Estimates, from a fitted model

# ML-estimated static dielectric constant; ML-estimated thermal conductivity [W/(m K)]; ML-estimated band gap [eV]; ML-estimated highest zone-center phonon frequency [cm⁻¹]
SrSb2La2O9 = 18 2.0 4.25 748
Ca8P3H7 = 13 4.0 2.19 945
LiMgPSe4 [Cmcm] = 10 1.6 2.30 464
Ba6Mg5Si8O27 = 9 2.0 6.51 1048
Sr4GdB3O10 = 11 1.5 5.82 1269
Li0.99Cs0.01IO3 = 7.7 1.0 4.27 806
SrHf0.32Ti0.68O3 = 120 4.8 3.32 791
GdFe2IO4 = 16 3.3 1.68 691
BaSn0.78Zr0.22O3 = 22 4.5 3.98 750
AlC4H5N2O7Os [P2_1/c] = 4.5 2.4 3.73 3079
Bi3O4F = 32 1.2 2.95 620
EuTi0.6Ge0.4TaO6 = 30 2.5 3.52 895
MgBr2O6 = 6.1 2.2 5.49 896
Ba1.75Sr0.25DyNbCe0.018O6.04 = 40 2.3 3.76 811
Ti0.25Zr0.25Ru0.225Rh0.025Os0.25O2 = 33 4.9 0.78 779
SrP3O5 = 6.6 3.0 5.65 1097
Lu2Ca6Ag9P3O21 = 13 1.2 3.07 925
Rb5Sb4 = 11 0.61 0.66 173
GdNbSe4 = 20 1.4 0.98 271
SrSnSi0.9Tb0.1O5 = 14 2.2 5.03 997
ErTiSbO6 = 19 4.0 3.33 798
Ca6GeO8 = 10 5.4 5.28 579
AgTa0.35Nb0.65O3 = 360 1.6 2.75 813
TiTl6S5 = 39 0.49 1.40 348